Output of a DFT surrogate for real and hypothetical materials

ML-r2SCAN+rVV10 run on Hf8Se4S3O9 (No. 164) finished: electron effective mass = 0.7 electron masses
ML-r2SCAN run on Na7NpO6 (No. 146) finished: electron effective mass = 16 electron masses
ML-r2SCAN run on Sc2Cd3TcI2O7 (P1) finished: electron effective mass = 1.6 electron masses
ML-r2SCAN+U run on TlCoGaF6 (No. 5) finished: electron effective mass = 10 electron masses
ML-r2SCAN run on LaTa7O19 (No. 156) finished: electron effective mass = 2.2 electron masses
ML-r2SCAN run on Rb2PaF7 (C2/c) finished: electron effective mass = 47 electron masses
ML-r2SCAN+U+rVV10 run on Li2MnBr6 (No. 162) finished: electron effective mass = 2.6 electron masses
ML-r2SCAN+rVV10 run on Rb2SmYTe4 (No. 148) finished: electron effective mass = 0.6 electron masses
ML-r2SCAN+rVV10 run on Cs4RbCuO2Se (No. 123) finished: electron effective mass = 0.6 electron masses
ML-r2SCAN+rVV10 run on ThCl4 (P21/c) finished: electron effective mass = 16 electron masses
ML-r2SCAN+U+rVV10 run on MnZrF6 (No. 15) finished: electron effective mass = 13 electron masses
ML-r2SCAN+rVV10 run on PbSeCl (No. 12) finished: electron effective mass = 0.5 electron masses
ML-r2SCAN run on SrZrTcGeO7 (No. 109) finished: electron effective mass = 2.1 electron masses
ML-r2SCAN+U run on Sn2VBr6 (P21/c) finished: electron effective mass = 1.0 electron masses
ML-r2SCAN run on MgSiO3 (No. 33) finished: electron effective mass = 0.5 electron masses
ML-r2SCAN+U run on Mn2NiF6 (No. 12) finished: electron effective mass = 4 electron masses
ML-r2SCAN run on KBiCr2O8 (C2/m) finished: electron effective mass = 1.9 electron masses
ML-r2SCAN+rVV10 run on C6H9Cl3N2O5Sn (No. 2) finished: electron effective mass = 6 electron masses
ML-r2SCAN+U+rVV10 run on Mg3MnBr8 (No. 166) finished: electron effective mass = 1.7 electron masses
ML-r2SCAN+U run on GaTiF5 (No. 71) finished: electron effective mass = 7 electron masses
ML-r2SCAN run on CaNb2N4 (No. 63) finished: electron effective mass = 0.6 electron masses
ML-r2SCAN+rVV10 run on Cs2CaPaS4 (P2/m) finished: electron effective mass = 1.6 electron masses
ML-r2SCAN+rVV10 run on Pd(IO3)2 (No. 11) finished: electron effective mass = 2.3 electron masses
ML-r2SCAN+U run on MnNb3O8 (No. 8) finished: electron effective mass = 4 electron masses